# Values estimated by a neural network (not calculations)

compound  symmetry  method  result
Ba4La3Ga3OsRh  Pmm2  ML-r2SCAN meta-GGA  transverse sound velocity 1.43 km/s
AgYV2O7  P-1  ML-r2SCAN+U and HSE06  clamped-ion polarisability 17.9 Å³ per formula unit
CsNiPu2O4  Cmcm  ML-r2SCAN meta-GGA  product of bulk resistivity and mean free path (ρ_0λ) along the optimal axis 62.5 ×10⁻¹⁶ Ω m²
Hg4Cu3  Ibam  ML-r2SCAN+rVV10  R(450 nm) 67.0 %